# Learned estimates of DFT results for materials that may not exist (not calculations)

ML-r2SCAN with spin–orbit coupling gives PtC2P2H8Cl2 [P-1] a valence-band spin-splitting constant of 0.0000 eV Å. ML-r2SCAN with spin–orbit coupling predicts that TaBiCa2O6 [#14] has a spin-splitting parameter α of the conduction band of 0.0000 eV Å. ML-r²SCAN gives Ba2Ca3Sb5Pt5 [P1] an ε″ (interband, 1.25 eV) of 15.8. ML-r2SCAN+U shifted to the HSE06 gap predicts that Sr2MnZrO6 [P4/nmm] has an optical absorption edge at 1 μm⁻¹ (direct transitions only) of 3.05 eV. ML-r²SCAN predicts that Mg3Pt4Ta [#123] has a luminous transmittance of a 10 nm thick film of 25.9 %. ML-r2SCAN shifted to the HSE06 gap gives bismuth tantalate (BiTaO4) [#109] an optical absorption edge at 1 μm⁻¹ (direct transitions only) of 3.96 eV. ML-r2SCAN+rVV10 with HSE06 band edges gives C_As in cadmium diarsenide (CdAs2) [#98] (growth conditions giving the lowest defect formation energy) (remark: further charges may be stable) an E_form at the VBM (q = -1) of 3.71 eV. ML-r²SCAN predicts that K3TlN4O12 [#155] has an estimated Eg^dir (with SOC) of 3.39 eV. ML-r²SCAN gives PbCH5SBr3 [#6] a specific heat at constant volume at 298 K of 0.347 J/g·K. ML-r²SCAN predicts that Pt9Ir10Co4Fe [#2] has a CIELAB lightness L* of 88.3. ML-r²SCAN gives HgK2SiS4 [#31] an ε_ion of 5.6. ML-r²SCAN predicts that CuNiMgSc [#216] has a R(450 nm) of 44.3 %.